orthorhombic In4ScBaGe10 (Pmma) / ML-r²SCAN / ε″ (interband, 1 eV) 33
monoclinic LaAu2Br2 (C2/c) / ML-r2SCAN+rVV10 / ε″ (interband, 1 eV) 4.2
Mn2Ru2IrPtGa2 (P-4m2) / ML-r²SCAN / ε″ (interband, 1 eV) 27
Ba2RuCu (R3m) / ML-r2SCAN+rVV10 / ε″ (interband, 1 eV) 20